Estimated by a model fitted to DFT

surrogate r2SCAN+rVV10 predicts that CaS(100) [Fm-3m] with a FeGa3(001) [P4_2/mnm] overlayer has a work of separation of 0.56 J m-2.